Neural-network predictions

Within ML-DD-r2SCANH with spin-orbit coupling, In2WO6 (space group C2/c) is found to have an estimated Eg of 4.30 eV.

PdCu3Nb4Sm3Br3O17 (space group P21/c) was studied in ML-HSE06 hybrid DFT (remark: 4f levels left out), where its estimated Eg equals 2.27 eV.

Within ML-HSE06 hybrid DFT, BiLa3S6 (space group P21/m) is found to have an estimated Eg of 2.51 eV.

SnEuSrO4 (space group I4mm) was studied in ML-HSE06 hybrid DFT, where its estimated Eg equals 0.86 eV.

Pt2Na2S5 (space group Pbcn) was studied in ML-HSE06 hybrid DFT, where its estimated Eg equals 2.13 eV.

Pa2O5 (space group C2) was studied in ML-HSE06 hybrid DFT, where its estimated Eg equals 4.27 eV.

Sr5Ge2N6 (space group P212121) was studied in ML-DD-r2SCANH, where its estimated Eg equals 3.12 eV.

GaBeMgPN4 (space group Pc) was studied in ML-DD-r2SCANH with spin-orbit coupling, where its estimated Eg equals 6.29 eV.

Ga9Rh2Sc3 (space group Immm) was studied in ML-HSE06 hybrid DFT, where its estimated Eg equals 0.00 eV.

Within ML-HSE06 hybrid DFT, Bi2Ag3Sb3O12 (space group R-3c) is found to have an estimated Eg of 2.88 eV.

Within ML-HSE06 hybrid DFT, HfPbCl6 (space group C2/c) is found to have an estimated Eg of 4.81 eV.

Within ML-HSE06 hybrid DFT, Pb5NiY2CaSr3O18 (space group P21/m) is found to have an estimated Eg of 1.87 eV.

BiHf3Ca6AsO15 (space group Pbca) was studied in ML-HSE06 hybrid DFT, where its estimated Eg equals 3.67 eV.

Within ML-DD-RSH-CAM with spin-orbit coupling, Sn(SeO4)2 (stannic selenate) (space group C2/c) is found to have an estimated Eg of 6.93 eV.

Within ML-HSE06 hybrid DFT, MoRb2K2F10 (space group Cm) is found to have an estimated Eg of 3.34 eV.

MgZnNiF6 (space group Aem2) was studied in ML-HSE06 hybrid DFT, where its estimated Eg equals 6.31 eV.